Output of a DFT surrogate for possibly hypothetical materials:

With ML-r²SCAN, we obtain for a-HfO2 with a crystalline Sc3TiN4 metal gate (remark: a learned potential made the glass) a unrelaxed work of separation of 1.93 J/m².

Calculations on a-ZrO2 with a Rh3Ni metal gate, with 4.5 O/nm² at the interface with ML-r²SCAN (remark: a learned potential made the glass) yield a unrelaxed work of separation of 2.12 J/m².

Calculations on CdTa on amorphous SiO2 with ML-r²SCAN (remark: a learned potential made the glass) yield a unrelaxed work of separation of 0.33 J/m².

With ML-r²SCAN, we obtain for Tc3Zr on amorphous HfSiO4 with 7 O/nm² between them (remark: a learned potential made the glass) a unrelaxed work of separation of 2.23 J/m².

Calculations on a-HfO2 with a largely disordered LuHf metal gate, with 2 O/nm² at the interface with ML-r²SCAN (remark: a learned potential made the glass) yield a unrelaxed work of separation of 4.44 J/m².

With ML-r²SCAN, we obtain for Ti3Y on amorphous SiO2 (remark: a learned potential made the glass) a unrelaxed work of separation of 3.26 J/m².

Calculations on a-SiO2 with a crystalline Hf3MoN4 metal gate with ML-r²SCAN (remark: a learned potential made the glass) yield a unrelaxed work of separation of 0.62 J/m².

Calculations on a-HfO2 with a crystalline Ta3WN4 metal gate with ML-r²SCAN (remark: a learned potential made the glass) yield a unrelaxed work of separation of 1.31 J/m².

Calculations on Pt3V on amorphous Al2O3 with ML-r²SCAN (remark: a learned potential made the glass) yield a unrelaxed work of separation of 1.60 J/m².

With ML-r²SCAN, we obtain for a-Al2O3 with a MnPt metal gate (remark: a learned potential made the glass) a unrelaxed work of separation of 1.67 J/m².

With ML-r²SCAN, we obtain for a-SiO2 with a MoIr metal gate (remark: a learned potential made the glass) a unrelaxed work of separation of 1.36 J/m².

With ML-r²SCAN, we obtain for a-ZrO2 with a largely disordered Zn3W metal gate (remark: a learned potential made the glass) a unrelaxed work of separation of 1.71 J/m².

Calculations on a-HfSiO4 with a crystalline TaRuN2 metal gate, with 2 O/nm² at the interface with ML-r²SCAN (remark: a learned potential made the glass) yield a unrelaxed work of separation of 1.86 J/m².

Calculations on a-HfO2 with a Ba3Ni metal gate, with 4.5 O/nm² at the interface with ML-r²SCAN (remark: a learned potential made the glass) yield a unrelaxed work of separation of 2.67 J/m².

With ML-r²SCAN, we obtain for largely disordered Al3Lu on amorphous SiO2 (remark: a learned potential made the glass) a unrelaxed work of separation of 1.79 J/m².

With ML-r²SCAN, we obtain for a-HfO2 with a crystalline Ta3Pt metal gate (remark: a learned potential made the glass) a unrelaxed work of separation of 3.56 J/m².

With ML-r²SCAN, we obtain for a-Al2O3 with a TaPt metal gate (remark: a learned potential made the glass) a unrelaxed work of separation of 2.36 J/m².

With ML-r²SCAN, we obtain for a-Al2O3 with a crystalline Sr metal gate, with 4.5 O/nm² at the interface (remark: a learned potential made the glass) a unrelaxed work of separation of 2.53 J/m².

Calculations on a-HfO2 with a largely disordered ReZr metal gate, with 2 O/nm² at the interface with ML-r²SCAN (remark: a learned potential made the glass) yield a unrelaxed work of separation of 4.06 J/m².

With ML-r²SCAN, we obtain for a-ZrO2 with an Ir3Sr metal gate (remark: a learned potential made the glass) a unrelaxed work of separation of 2.34 J/m².

With ML-r²SCAN, we obtain for a-SiO2 with an Al3Y metal gate (remark: a learned potential made the glass) a unrelaxed work of separation of 1.37 J/m².

Calculations on a-Al2O3 with a crystalline NbW metal gate with ML-r²SCAN (remark: a learned potential made the glass) yield a unrelaxed work of separation of 2.86 J/m².

Calculations on crystalline TaW on amorphous SiO2 with ML-r²SCAN (remark: a learned potential made the glass) yield a unrelaxed work of separation of 2.32 J/m².

With ML-r²SCAN, we obtain for a-HfO2 with an Al3Ti metal gate (remark: a learned potential made the glass) a unrelaxed work of separation of 2.04 J/m².